Surrogate-model predictions

compound & space group & case & method & remark & result \\
\hline
monoclinic HfO2 & P21/c & La on Hf's site next to interstitial Ni & surrogate DFT-HSE06 & - & association energy (energy cost of separating the pair) for La$_{\mathrm{Hf}}$[-1] + Ni$_{\mathrm{i}}$[-1] -> (La$_{\mathrm{Hf}}$–Ni$_{\mathrm{i}}$)[-2] 0.21 eV \\
cubic yttrium(III) oxide & Ia$\bar{3}$ & defect pair of substitutional lutetium on the yttrium site and substitutional carbon on the oxygen site (Lu$_{\mathrm{Y}}$–C$_{\mathrm{O}}$) & ML-DFT-HSE06 & - & association energy (energy cost of separating the pair) for C$_{\mathrm{O}}$[+4] + Lu$_{\mathrm{Y}}$[0] -> (C$_{\mathrm{O}}$–Lu$_{\mathrm{Y}}$)[+4] 0.28 eV \\
rhombohedral perovskite lanthanum aluminum oxide & - & defect pair of substitutional sodium on the aluminum site and substitutional arsenic on the oxygen site (Na$_{\mathrm{Al}}$–As$_{\mathrm{O}}$) & ML-DFT-HSE06 & - & association energy (energy cost of separating the pair) for Fermi energy at mid-gap 0.34 eV \\
beta-Ga2O3 & C2/m & Na on Ga's site next to interstitial Li & estimated DFT-HSE06 & shallow levels aren't counted & transition level ε(0/-1) measured from the VBM 0.97 eV \\
CaF2 & Fm-3m & Re migration by the vacancy mechanism, fluorite-type, on Ca's site, paired with a vacancy of Ca, charge +3 & ML-DFT-r2SCAN & - & migration barrier 3.1 eV \\
elemental silicon-I & - & defect pair of an interstitial vanadium atom and an interstitial chromium atom & ML-estimated DFT-HSE06 & - & association energy (energy cost of separating the pair) for Cr$_{\mathrm{i}}$[+1] + vanadium$_{\mathrm{i}}$[0] -> (Cr$_{\mathrm{i}}$–vanadium$_{\mathrm{i}}$)[+1] 1.03 eV \\
rock-salt magnesia & - & defect pair of an interstitial hydrogen atom and substitutional hafnium on the magnesium site (H$_{\mathrm{i}}$–Hf$_{\mathrm{Mg}}$) & ML-DFT-HSE06 & - & association energy (energy cost of separating the pair) for Hf$_{\mathrm{Mg}}$[+1] + H$_{\mathrm{i}}$[-1] -> (Hf$_{\mathrm{Mg}}$–H$_{\mathrm{i}}$)[0] 1.36 eV \\
β-carborundum & - & defect pair of substitutional scandium on the silicon site and substitutional phosphorus on the silicon site (Sc$_{\mathrm{Si}}$–P$_{\mathrm{Si}}$) & ML-predicted DFT-HSE06 & - & association energy (energy cost of separating the pair) for P$_{\mathrm{Si}}$[+1] + Sc$_{\mathrm{Si}}$[0] -> (P$_{\mathrm{Si}}$–Sc$_{\mathrm{Si}}$)[+1] 0.24 eV \\
wurtzite AlN & P63mc & Li on Al's site next to Mn on Al's site & ML-estimated DFT-HSE06 & - & association energy (energy cost of separating the pair) for Li$_{\mathrm{Al}}$[-2] + Mn$_{\mathrm{Al}}$[0] -> (Li$_{\mathrm{Al}}$–Mn$_{\mathrm{Al}}$)[-2] 0.35 eV \\
ZrSiO4 & I41/amd & C on O's site next to Fe on Zr's site & ML-estimated DFT-HSE06 & shallow levels aren't counted & transition level ε(+1/0) measured from the VBM 3.33 eV \\
ordered Hf$_{0.5}$Zr$_{0.5}$O$_{2}$ & Pc & defect pair of substitutional sulfur on the oxygen site and substitutional germanium on the hafnium site (S$_{\mathrm{O}}$–Ge$_{\mathrm{Hf}}$), an ordered alloy & ML-DFT-HSE06 & shallow levels aren't counted & transition level ε(+8/+6) measured from the VBM 0.44 eV \\
α-quartz silicon dioxide & - & defect pair of an interstitial potassium atom and an interstitial copper atom (K$_{\mathrm{i}}$–Cu$_{\mathrm{i}}$) & estimated DFT-HSE06 & - & association energy (energy cost of separating the pair) for neutral pair from neutral constituents 4.17 eV \\
alpha-SnO & P4/nmm & Cd on Sn's site next to Ta on Sn's site & surrogate DFT-HSE06 & - & association energy (energy cost of separating the pair) for Cd$_{\mathrm{Sn}}$[-2] + Ta$_{\mathrm{Sn}}$[+1] -> (Cd$_{\mathrm{Sn}}$–Ta$_{\mathrm{Sn}}$)[-1] 0.63 eV \\
anatase titania & I4$_{1}$/amd & defect pair of interstitial oxygen and substitutional rhenium on the titanium site (O$_{\mathrm{i}}$–Re$_{\mathrm{Ti}}$) & ML-DFT-HSE06 & shallow levels aren't counted & transition level ε(0/-1) measured from the VBM 3.23 eV \\
zinc-blende indium(III) phosphide & - & vacancy-mediated aluminum diffusion on the indium sublattice, triply negative & surrogate DFT-r2SCAN & - & migration barrier 2.26 eV \\
beta-Si3N4 & P63/m & C on Si's site next to Zr on Si's site & ML-estimated DFT-HSE06 & - & association energy (energy cost of separating the pair) for C$_{\mathrm{Si}}$[-2] + Zr$_{\mathrm{Si}}$[-1] -> (C$_{\mathrm{Si}}$–Zr$_{\mathrm{Si}}$)[-3] 1.38 eV \\
wurtzite beryllia & - & defect pair of substitutional zirconium on the beryllium site and substitutional lithium on the beryllium site (Zr$_{\mathrm{Be}}$–Li$_{\mathrm{Be}}$) & ML-estimated DFT-HSE06 & - & association energy (energy cost of separating the pair) for Li$_{\mathrm{Be}}$[-1] + Zr$_{\mathrm{Be}}$[-2] -> (Li$_{\mathrm{Be}}$–Zr$_{\mathrm{Be}}$)[-3] -0.69 eV \\
carbon & Fd$\bar{3}$m & defect pair of substitutional indium and substitutional aluminum (In$_{\mathrm{C}}$–Al$_{\mathrm{C}}$) & ML-predicted DFT-HSE06 & shallow levels aren't counted & transition level ε(-1/-2) measured from the VBM 4.81 eV \\
zinc-blende GaAs & F-43m & Zn on Ga's site next to interstitial vanadium (V, which isn't a vacancy) & ML-DFT-HSE06 & - & association energy (energy cost of separating the pair) for Zn$_{\mathrm{Ga}}$[-1] + vanadium$_{\mathrm{i}}$[+2] -> (Zn$_{\mathrm{Ga}}$–vanadium$_{\mathrm{i}}$)[+1] 0.82 eV \\
θ-aluminium oxide & - & defect pair of substitutional tungsten on the aluminum site and substitutional nitrogen on the oxygen site (W$_{\mathrm{Al}}$–N$_{\mathrm{O}}$) & ML-predicted DFT-HSE06 & - & association energy (energy cost of separating the pair) for Fermi energy at the conduction band edge -0.23 eV \\
zinc-blende AlAs & F-43m & Ba on Al's site next to N on As's site & ML-predicted DFT-HSE06 & - & association energy (energy cost of separating the pair) for Ba$_{\mathrm{Al}}$[-1] + N$_{\mathrm{As}}$[0] -> (Ba$_{\mathrm{Al}}$–N$_{\mathrm{As}}$)[-1] 1.03 eV \\
monoclinic ZrO2 & P21/c & P on Zr's site next to Si on Zr's site & ML-DFT-HSE06 & - & association energy (energy cost of separating the pair) for P$_{\mathrm{Zr}}$[-1] + Si$_{\mathrm{Zr}}$[-2] -> (P$_{\mathrm{Zr}}$–Si$_{\mathrm{Zr}}$)[-3] 0.53 eV \\
h-BN & P63/mmc & Zn on B's site next to interstitial F & estimated DFT-HSE06 & - & association energy (energy cost of separating the pair) for Zn$_{\mathrm{B}}$[0] + F$_{\mathrm{i}}$[-1] -> (Zn$_{\mathrm{B}}$–F$_{\mathrm{i}}$)[-1] 1.25 eV \\
indium gallium zinc oxide & P2/m & defect pair of an interstitial hydrogen atom and substitutional arsenic on the oxygen site (H$_{\mathrm{i}}$–As$_{\mathrm{O}}$), an ordered alloy & ML-estimated DFT-HSE06 & - & association energy (energy cost of separating the pair) for As$_{\mathrm{O}}$[0] + H$_{\mathrm{i}}$[+1] -> (As$_{\mathrm{O}}$–H$_{\mathrm{i}}$)[+1] 0.26 eV \\
α-quartz GeO2 & P3121 & Si on Ge's site next to Zn on Ge's site & estimated DFT-HSE06 & - & association energy (energy cost of separating the pair) for Fermi level at the host's own trapped hole's level 0.34 eV \\
wurtzite zinc(II) oxide & - & vacancy-mediated silicon diffusion on the zinc sublattice, doubly negative & estimated DFT-r2SCAN & - & migration barrier 1.7 eV \\
2H-molybdenum(IV) sulfide & - & defect pair of an interstitial fluorine atom and substitutional sodium on the molybdenum site (F$_{\mathrm{i}}$–Na$_{\mathrm{Mo}}$) & ML-predicted DFT-HSE06 & - & association energy (energy cost of separating the pair) for Na$_{\mathrm{Mo}}$[-1] + F$_{\mathrm{i}}$[-1] + h⁺ -> (Na$_{\mathrm{Mo}}$–F$_{\mathrm{i}}$)[-1] 1.07 eV \\
wurtzite GaN & P63mc & Ca on Ga's site next to interstitial N & ML-DFT-HSE06 & shallow levels aren't counted & transition level ε(0/-1) measured from the VBM 2.48 eV \\
rock-salt zirconium mononitride & - & vacancy-mediated sulfur diffusion on the zirconium sublattice & ML-estimated DFT-r2SCAN & - & migration barrier 3.39 eV \\
ZnSe & F-43m & W migration by the vacancy mechanism, zinc-blende, on Zn's site, paired with a vacancy of Zn, charge -2 & estimated DFT-r2SCAN & - & migration barrier 1.74 eV \\
diamond-cubic germanium & - & diffusion of interstitial ruthenium, net charge 0 & surrogate DFT-r2SCAN & - & migration barrier 0.72 eV \\
A-lanthanum(III) oxide & - & defect pair of an interstitial manganese atom and substitutional silicon on the lanthanum site (Mn$_{\mathrm{i}}$–Si$_{\mathrm{La}}$) & estimated DFT-HSE06 & - & association energy (energy cost of separating the pair) for Si$_{\mathrm{La}}$[+1] + Mn$_{\mathrm{i}}$[+2] -> (Si$_{\mathrm{La}}$–Mn$_{\mathrm{i}}$)[+3] 0.79 eV \\